ML-r2SCAN meta-GGA gives La9SiRu3N10 (C2/c, no. 15) a lead of parallel spins over the best other order of -2 meV per magnetic atom.